ML estimates

Calculations on BeO(101̄0) grown on ZnSe(110) with ML-r2SCAN+rVV10 with HSE06 band edges yield a valence offset (film less substrate) of -2.8 eV.
Calculations on LuNiSb(110) grown on t-HfO₂(100) with ML-r2SCAN+rVV10 with HSE06 band edges yield a valence offset (film less substrate) of 4.5 eV.
Calculations on F-43m SiGe(110) on Fdd2 Au2O3(010) with ML-r2SCAN+rVV10 with HSE06 band edges yield a valence offset (film less substrate) of 1.3 eV.
With ML-r2SCAN+rVV10 with HSE06 band edges, we obtain for rhombohedral CuAlO₂(011̄2) grown on CaSe(100) a valence offset (film less substrate) of -0.7 eV.
Calculations on Sr₂NI(0001) grown on CsPbF₃(100) with ML-r2SCAN+rVV10 with HSE06 band edges yield a valence offset (film less substrate) of -1.3 eV.
Calculations on K₃As(0001) grown on SnS₂(0001) with ML-r2SCAN+rVV10 with HSE06 band edges yield a valence offset (film less substrate) of 1.7 eV.
With ML-r2SCAN+rVV10 with HSE06 band edges, we obtain for F-43m CdTe(110) on Fm-3m MgO(100) a valence offset (film less substrate) of 1.1 eV.
With ML-r2SCAN+rVV10 with HSE06 band edges, we obtain for Rb₂CaH₄(001) grown on ScAl₃N₄(010) [wurtzite (11-20)] a valence offset (film less substrate) of -1.0 eV.
Calculations on RbLaS₂(101̄4) grown on Ba₂NF(101̄4) with ML-r2SCAN+rVV10 with HSE06 band edges yield a valence offset (film less substrate) of -1.3 eV.
With ML-r2SCAN+rVV10 with HSE06 band edges, we obtain for BaAgP(101̄0) grown on monoclinic HfO₂(111̄) a valence offset (film less substrate) of 4.2 eV.
With ML-r2SCAN+rVV10 with HSE06 band edges, we obtain for Fm-3m HfO2(111) on P-3m1 Cs2PtC2(10-10) a valence offset (film less substrate) of -5.0 eV.
Calculations on RuSe₂(100) grown on Ge(110), fit 2 with ML-r2SCAN+rVV10 with HSE06 band edges yield a valence offset (film less substrate) of -1.3 eV.
Calculations on Si(111) grown on cubic ZnS(111)A with ML-r2SCAN+rVV10 with HSE06 band edges yield a valence offset (film less substrate) of 1.6 eV.
Calculations on ScNiSb(100) grown on LiCl(100) with ML-r2SCAN+rVV10 with HSE06 band edges yield a valence offset (film less substrate) of 5.1 eV.
Calculations on RbErO₂(101̄1) grown on SnO₂(100) with ML-r2SCAN+rVV10 with HSE06 band edges (remark: 4f levels left out) yield a valence offset (film less substrate) of 1.6 eV.
Calculations on RbLaSe₂(0001) grown on RbI(100) with ML-r2SCAN+rVV10 with HSE06 band edges yield a valence offset (film less substrate) of 2.1 eV.